This document contains no calculations or measurements, only machine-learned estimates of what each named method would give. Some random noise has been added.

The predicted pair binding energy (energy of the isolated neutral defects minus that of the neutral pair) for a single Al interstitial and As occupying one Ge site in adjacent positions in the rutile GeO2 lattice, using estimated HSE06, is about 0.5 eV.
For a system consisting of Pt occupying one Ga site and Zn occupying one Ga site in adjacent positions in the InGaAs2 (P-4m2) lattice, the estimated HSE06 neutral-pair binding energy (positive when the pair is more stable than its separate neutral parts) is 0.03 eV.
Next is a vacant O site paired with Ni at a site normally held by Si at nearest-neighbour distance in Si2N2O, where estimated HSE06 puts the binding energy (cost of moving the two defects far apart, all species neutral) at 3.8 eV.
For the nearest-neighbour configuration of a single Pt interstitial and a single Be atom replacing Ga in GaP, estimated HSE06 gives the neutral-pair binding energy as 2.01 eV.
